Surrogate-model predictions

{"compound": "WC(10-11) deposited on Pt2Si(100)", "method": "ML-predicted r²SCAN+rVV10", "work of separation [J/m²]": 3.89}
{"compound": "BAs(100) deposited on AlF3(01-12)", "method": "ML-predicted r²SCAN+rVV10", "work of separation [J/m²]": 0.49}
{"compound": "HoMg(100) deposited on TiB(001)", "method": "ML-predicted r²SCAN+rVV10", "work of separation [J/m²]": 3.39}
{"compound": "Ir(110) deposited on LaVO4(010)", "method": "ML-predicted r²SCAN+rVV10", "remark": "this method failed a lab check: work of separation", "work of separation [J/m²]": 1.24}
{"compound": "Fm-3m ErSb(100) on F-43m AlAs(110)", "method": "ML-predicted r²SCAN+rVV10", "remark": "this method failed a lab check: work of separation", "work of separation [J/m²]": 0.69}
{"compound": "R-3 ZnTiO3(0001) on P312 SrGeTeO6(0001)", "method": "ML-predicted r²SCAN+rVV10", "work of separation [J/m²]": 1.26}
{"compound": "CoSi(111) deposited on Pd7Se4(110)", "method": "ML-predicted r²SCAN+rVV10", "work of separation [J/m²]": 3.02}
{"compound": "Ba4As2O(001) deposited on RbAu(100)", "method": "ML-predicted r²SCAN+rVV10", "work of separation [J/m²]": 0.56}